Estimated by a model fitted to DFT

The interstitial Lu atom in the +1 charge state in ZnSe [F-43m] (zinc-blende) was studied in surrogate r2SCAN, where its energy barrier for diffusion (excluding formation) equals 1.17 eV.

Within surrogate HSE06, a complex of Ni substituting for Ge and Y at a Ge site in tetragonal GeO2 (remark: shallow levels aren't counted) is found to have a E_C − ε(-1/-2) of 1.92 eV.

Within surrogate HSE06, Cl substituting for O next to P replacing an O atom in hexagonal La2O3 (remark: shallow levels aren't counted) is found to have a +6/+4 level below the conduction band minimum of 3.27 eV.

Within ML-estimated HSE06, the P_Si substitutional defect paired with an extra Na atom between lattice sites at nearest-neighbour distance in diamond cubic Si is found to have a fixed-charge binding energy for P_Si(+1) + Na_i(+1) + 2 e⁻ → P_Si–Na_i(0) of 0.07 eV.